Surrogate-model predictions

At the ML-predicted HSE06 level, Ag on Hf's site next to W on Hf's site in HfO2 (space group Pca21) shows a binding energy E$_b$ (Ag$_{\mathrm{Hf}}$′′′ + W$_{\mathrm{Hf}}$′′′′′ → (Ag$_{\mathrm{Hf}}$–W$_{\mathrm{Hf}}$)′′′′′′′′, energy released on pairing) of -1.43 eV.